Formula  Theory  Remark  Density [g/cm³]
amorphous Te94As6  ML-r2SCAN+rVV10  a learned potential made the glass  5.7
amorphous Hf54Al23Sr23 oxynitride with 28% N  ML-r2SCAN+rVV10  a learned potential made the glass  7.1
amorphous Fe57Lu43 oxide  ML-r2SCAN+rVV10  a learned potential made the glass  7.4
amorphous Ge87Zr11N2  ML-r²SCAN  a learned potential made the glass  5.6